Estimates, from a fitted model

# ML-estimated Vickers hardness H_V [GPa]; ML-estimated total thermal conductivity [W/(m K)]; ML-estimated formation enthalpy [eV per atom]
P6/mmm Li3N0.9O0.1 | 4.37, 6.0, -0.53
MgB2C2 | 13.4, 33.5, -0.19
Ta4Pt2Pb3Se17 | 1.60, 1.52, -0.62
LuPdAl | 6.0, 22.5, -0.89
germanium carbide (GeC) | 24.4, 536, 0.12
HfFeAg | 4.98, 15.2, -0.16
Fm-3m Pt0.96Au0.04 | 0.92, 55, 0.04
La2BiNbO7 | 4.87, 0.99, -2.99
Tb2FeS4 | 3.39, 1.61, -1.81
P6_3/mmc Cr2PbC | 2.69, 13.1, 0.00
Ag3C2I11 | 0.88, 0.51, 0.07
GdLu2Ga2Ir3Si5 | 7.7, 8.4, -0.91
YRuB4 | 21.2, 20.7, -0.66
Pr3Al5O12 | 15.1, 7.7, -3.61
Li0.97Te0.03 | 0.124, 54, -0.12
Nb0.97Rh0.03 | 1.48, 35.8, -0.05